Surrogate-model predictions

At the estimated r²SCAN+rVV10 level, Zn2PN3(100) [Cmc2_1] grown on AlGaN2(100) [Pmc2_1] [wurtzite (11-20)] shows an interfacial work of separation of 4.1 J/m^2. According to estimated r²SCAN+rVV10, TaS2(0001) [P6_3/mmc] grown on CuS(0001) [P6_3/mmc] has an interfacial work of separation of 1 J/m^2. According to estimated r²SCAN+rVV10, Sc(0001) on HfO2(001) (baddeleyite structure) (remark: this method failed a lab check: a work of adhesion's change between two substrates) has an interfacial work of separation of 2.5 J/m^2. At the estimated r²SCAN+rVV10 level, BiOI(001) [P4/nmm] grown on Pb2OClF(010) [Cmme] shows an interfacial work of separation of 0.2 J/m^2. According to estimated r²SCAN+rVV10, P63mc MoN(11-20) on Fm-3m Ir(110) has an interfacial work of separation of 4.3 J/m^2. At the estimated r²SCAN+rVV10 level, Ta5N6(0001) [P6_3/mcm] grown on ScS(100) [Fm-3m] shows an interfacial work of separation of 1.5 J/m^2. At the estimated r²SCAN+rVV10 level, ZrTe3(10-1) [P2_1/m] grown on MnPt(110) [P4/mmm] shows an interfacial work of separation of 1.7 J/m^2. At the estimated r²SCAN+rVV10 level, Im-3m Na(110) on Cmc21 MoP2(021) shows an interfacial work of separation of 1.2 J/m^2. At the estimated r²SCAN+rVV10 level, P-3m1 PdTe2(0001) on I4/mcm Mo5Si3(100) shows an interfacial work of separation of 2.5 J/m^2. At the estimated r²SCAN+rVV10 level, Sr2NI(0001) [R-3m] grown on Al2O3(0001) [R-3c] shows an interfacial work of separation of 0.3 J/m^2. At the estimated r²SCAN+rVV10 level, the orthorhombic perovskite-type CaTiO3(001)/V(110) interface (remark: this method failed a lab check: a work of adhesion's change between two substrates) shows an interfacial work of separation of 2.5 J/m^2. According to estimated r²SCAN+rVV10, Ti4O5(100) [I4/m] grown on NaF(100) [Fm-3m] (remark: this method failed a lab check: work of separation) has an interfacial work of separation of 0.7 J/m^2. At the estimated r²SCAN+rVV10 level, the GeO2(100) (rutile type)/W(110) interface (remark: this method failed a lab check: a work of adhesion's change between two substrates) shows an interfacial work of separation of 2.8 J/m^2. According to estimated r²SCAN+rVV10, Gd2BiO2(001) [I4/mmm] grown on ZrMo2(110) [Fd-3m] has an interfacial work of separation of 3 J/m^2. According to estimated r²SCAN+rVV10, C(100) [Fd-3m] grown on XeIF7(001) [I4/m] has an interfacial work of separation of 0.9 J/m^2. At the estimated r²SCAN+rVV10 level, Li(110) [Im-3m] grown on Th3N4(0001) [R-3m] (remark: this method failed a lab check: work of separation) shows an interfacial work of separation of 1.3 J/m^2.